Neural-network predictions (not first-principles results).

La4Y3Ti2O13 (P31m, no. 157), neutral Y vacancy, Y-rich limit; ML-r2SCAN+U; formation enthalpy: 3.09 eV
Sc7Si2O2 (Imm2, no. 44), neutral Si vacancy, Si-rich limit; ML-r2SCAN; formation enthalpy: 3.14 eV
Ca6MoO8 (Fm-3m), neutral O vacancy, O-rich; ML-r2SCAN; formation enthalpy: 6.15 eV
Ca2CuAs2 (I4/mmm, no. 139), neutral As vacancy, As-rich limit; ML-r2SCAN; formation enthalpy: 1.28 eV
CoC (F-43m), neutral C vacancy, C-rich; ML-r2SCAN; formation enthalpy: -0.10 eV
Co21Ga2B6 (Fm-3m, no. 225), neutral B vacancy, B-rich limit; ML-r2SCAN; formation enthalpy: 1.55 eV
Na2ZrTeO6 (P-31c, no. 163), neutral O vacancy, O-rich limit; ML-r2SCAN; formation enthalpy: 3.01 eV
Hf3C2N (P-3m1, no. 164), neutral N vacancy, N-rich limit; ML-r2SCAN; formation enthalpy: 3.67 eV